Estimated by a model fitted to DFT

* monoclinic HfO2 (P21/c), vacancy on the O sublattice paired with an interstitial Cu atom: ML-estimated HSE06 binding energy (positive if bound) for V_O[+2] + Cu_i[+2] → (V_O–Cu_i)[+4] -0.62 eV